crystal; method; remark; barrier height Φ_Bn [eV]
P42/mnm CoGa3(001) on I4/mcm Ba3TiS5(001), fit 2; ML-r2SCAN+rVV10 with HSE06 band edges; this method failed a lab check; 0.66